{"compound": "Mg56TiGe7N48", "space_group": "F222", "method": "ML-r²SCAN", "cohesive energy [eV per atom]": 4.05}
{"compound": "RhAu2Zn3", "space_group": "P4/mmm", "method": "ML-r²SCAN", "cohesive energy [eV per atom]": 3.08}